CuZn₂ScSe₄ (I4̄2m, no. 121), (110) surface by ML-DFT (r2SCAN) => surface energy 0.4 J/m2
PtAu (P6/mmm), (11-21) surface by ML-DFT (r2SCAN) => surface energy 1.3 J/m2
BiTiTaO₆ (P2₁/c, no. 14), (111̄) surface by ML-DFT (r2SCAN) => surface energy 0.8 J/m2
Fe2Co5Ga (P4/mmm), (112) surface by ML-DFT (r2SCAN) => surface energy 2.3 J/m2
Fe₄Ta₂O₉ (Pbcn, no. 60), (110) surface by ML-DFT (r2SCAN) => surface energy 0.9 J/m2
Mn₈Fe₁₃Sb₈ (I4̄m2, no. 119), (100) surface by ML-DFT (r2SCAN) => surface energy 1.0 J/m2
ScAgGeTe3 (R3m), (01-18) surface by ML-DFT (r2SCAN) => surface energy 0.3 J/m2
YAlAs2O8 (Cmmm), (100) surface by ML-DFT (r2SCAN) => surface energy 0.6 J/m2